# A fitted model's guesses for materials that may not exist (not simulated directly)

We ran ML-r2SCAN on orthorhombic intermetallic MgAu₃Sn in Cmcm, no. 63 and found that its VLT (10 nm film) is 21.7 %. We ran ML-r²SCAN+rVV10 on the tetragonal Mo₂N(101)/tetragonal HgCdTe₂(100) [zincblende (110)] interface and found that its closest atomic contact across the interface is 2.69 Å. When Ba2Ca4Zn3Ni2Ru2 in C2 is calculated with ML-r2SCAN, the ν is 0.308. We ran ML-r2SCAN on tetragonal intermetallic NdHfIr in P4/nmm, no. 129 and found that its transverse acoustic velocity is 1.37 km s⁻¹.